Every entry in this file is a machine-learned estimate of what the listed functional would return, not a calculated or measured result. Some random noise has been added.

[ML-estimated HSE06] The binding energy (neutral pair relative to its separate neutral parts, positive if bound) for the nearest-neighbour configuration of the Cd-on-Ge substitution and interstitial Ta in SiGe (F-43m) is 2.0 eV.
[ML-estimated HSE06] The pair binding energy (energy of the isolated neutral defects minus that of the neutral pair) for Ni at a site normally held by Ge and substitutional Mg on the Ge site on neighbouring sites in germanium is 0.8 eV.
The interstitial trapping energy obtained with ML-estimated HSE06 for germanium containing an extra Ti atom between lattice sites attached to a complex of one vacancy and one P on adjoining lattice sites (remark: all defects neutral) is 3.1 eV.
The ML-estimated HSE06 number for the interstitial-to-cluster binding energy of the defect in germanium made by adding the Zn interstitial to a single TeV defect (remark: all defects neutral) is 4.4 eV.
Within ML-estimated HSE06, the pair binding energy (neutral charge states, negative if unbound) for a defect pair in SiGe, ordered as zinc blende (the real alloy is random) with a single Cu interstitial next to an interstitial vanadium atom comes to 1.0 eV.
In the ML-estimated HSE06 description of the Sb-on-Si substitution with Nb substituting for Si as its nearest neighbour in Si, the binding energy (cost of moving the two defects far apart, all species neutral) is 0.7 eV.
